These calculated values have been blurred a little, so none is exact.

With approximate r2SCAN, the migration barrier (within the (0 0 1) plane) for diffusion of interstitial F in O1 Sn1 (P4/nmm, tetragonal, charge state -1) is about 0.37 eV.
In the approximate r2SCAN description of V_Rh-mediated Re_Rh diffusion in Rh (Fm-3m, fcc), the migration barrier (in all three dimensions) is 2.85 eV.
Next is diffusion of interstitial Cl in Hf1 O4 Si1 (I4_1/amd, zircon-type, charge state -1) (remark: In r2SCAN a form with the displaced host atom further from the guest, or the host further rearranged, lies up to 0.6 eV below the lowest compact form), where approximate r2SCAN puts the migration barrier (along [0 0 1]) at about 0.13 eV.
Applied to diffusion of interstitial Si in Mo1 S2 (P6_3/mmc, bulk 2H, charge state 0), approximate r2SCAN gives the migration barrier (within the (0 0 1) plane) as about 0.69 eV.
Checked the approximate HSE06 migration barrier (within the (0 0 1) plane) for diffusion of interstitial Li in Al2 O3 (R-3c, corundum, charge state +1) and got about 2.7 eV.
The migration barrier (along [0 0 1]) for Au migration by the interstitial mechanism in Si2N2O (Cmc21, orthorhombic, charge -1), according to approximate r2SCAN, is 0.52 eV.
Note on Be migration by the interstitial mechanism in La2O3 (P-3m1, hexagonal, charge +2) (remark: The lowest form's or the saddle's largest moves, in the smaller cell and then in HSE06, add up to over 0.8 Å, so HSE06's value is less sure): migration barrier (within the (0 0 1) plane) with approximate r2SCAN is 0.5 eV.
Applied to diffusion of interstitial Sn in Al5 O12 Y3 (Ia-3d, garnet, charge state +2), approximate HSE06 gives the migration barrier (in all three dimensions) as 0.58 eV.
